| Compound | Space group | Functional | High-frequency dielectric constant ε_∞ (r2SCAN) |
|---|---|---|---|
| rhombohedral Sr15Sn(CN2)16 | R3m | ML-r²SCAN | 3.18 |